Estimates, from a fitted model

For each compound: ML-estimated lattice constant a [Å]; ML-estimated Debye temperature θ_D [K]; ML-estimated thermal conductivity [W/(cm K)]; ML-estimated melting point T_m [K]
Ir$_{8}$La$_{9}$O$_{24}$ (R-3c) = 6.24, 322, 0.0449, 2000
cubic samarium indium carbide Sm3InC (Pm-3m) = 4.99, 288, 0.0224, 1700
Co$_{3}$ZnO (Pm-3m) = 3.70, 386, 0.149, 1400
Cr$_{5}$Ge$_{3}$ (I4/mcm) = 7.3, 447, 0.0269, 1400
TlHSe (I4/m) = 6.7, 117, 0.0078, 550
BaPd$_{2.31}$Ge$_{1.69}$ (I4mm) = 4.60, 233, 0.193, 1400
FeZnRbF$_{6}$ (Fd-3m) = 9.3, 335, 0.0215, 1000
YbSm$_{2}$IO$_{4}$ (P4/mmm) = 4.04, 279, 0.0283, 2200
Gd$_{3}$AsTe$_{3}$ (R3m) = 7.1, 201, 0.0123, 1900
NdRu0.9Ir0.1AsO (P4/nmm) = 4.11, 329, 0.0391, 1900
InV (Pm-3m) = 3.85, 330, 0.093, 1500
AlFeSm$_{3}$S$_{7}$ (P6$_{3}$) = 10.1, 289, 0.0117, 1600
Mn$_{2}$Ce$_{2}$Te$_{2}$O$_{3}$ (I4/mmm) = 4.02, 247, 0.0214, 1800
YCsO$_{2}$ (R-3m) = 3.44, 338, 0.0246, 2000
Sn$_{2}$Mn$_{2}$Pr (I4/mmm) = 4.31, 260, 0.0442, 1400
Pb$_{0.589}$Cd$_{0.292}$Sr$_{0.1071}$Mn$_{0.0119}$F$_{2}$ (Fm-3m) = 6.3, 241, 0.0078, 1000